Estimates from a network trained on simulations for known or invented materials (not first-principles results).

Hg0.4375Zn0.25Cd0.3125Te/Cd0.75Mg0.25Se0.0625Te0.9375 heterojunction, pseudomorphic on Hg0.6875Zn0.3125Te(001)
functional: ML-HSE06 with spin–orbit coupling
remark: this method failed a lab check
ΔEc (Cd0.75Mg0.25Se0.0625Te0.9375 relative to Hg0.4375Zn0.25Cd0.3125Te): 0.60 eV

In0.9375Al0.0625As0.875Sb0.125/InP1−xSbx (x = 0.5625) heterojunction, pseudomorphic on GaSb(001)
functional: ML-HSE06 with spin–orbit coupling
remark: this method failed a lab check
ΔEc (InP0.4375Sb0.5625 relative to In0.9375Al0.0625As0.875Sb0.125): 0.42 eV

GaAs/Si0.53125Ge0.46875 on Si0.75Ge0.25(001)
functional: ML-HSE06 with spin–orbit coupling
remark: this method failed a lab check
ΔEc (Si0.53125Ge0.46875 relative to GaAs): -0.19 eV

Al0.3125Ga0.6875As/In0.1875Ga0.8125As on Al0.3125Ga0.6875As(001)
functional: ML-HSE06 with spin–orbit coupling
remark: this method failed a lab check
ΔEc (In0.1875Ga0.8125As relative to Al0.3125Ga0.6875As): -0.44 eV

In0.3125Al0.6875As0.1875Sb0.8125/In0.0625Al0.9375As on GaAs0.3125P0.6875(001)
functional: ML-HSE06 with spin–orbit coupling
remark: this method failed a lab check
ΔEc (In0.0625Al0.9375As relative to In0.3125Al0.6875As0.1875Sb0.8125): 0.20 eV

GaAs1−xSbx (x = 0.5)/InxAl1−xAs (x = 0.25) heterojunction, pseudomorphic on In0.1875Al0.8125As(001)
functional: ML-HSE06 with spin–orbit coupling
remark: this method failed a lab check
ΔEc (In0.25Al0.75As relative to GaAs0.5Sb0.5): 0.16 eV

Si0.90625Ge0.09375/Zn0.75Mg0.25S0.25Se0.75 on Te(110)
functional: ML-HSE06 with spin–orbit coupling
remark: this method failed a lab check
ΔEc (Zn0.75Mg0.25S0.25Se0.75 relative to Si0.90625Ge0.09375): 0.57 eV

Si1−xGex (x = 0.25)/Si1−xGex (x = 0.5) heterojunction, pseudomorphic on Ge(001)
functional: ML-HSE06 with spin–orbit coupling
remark: this method failed a lab check
ΔEc (Si0.5Ge0.5 relative to Si0.75Ge0.25): 0.24 eV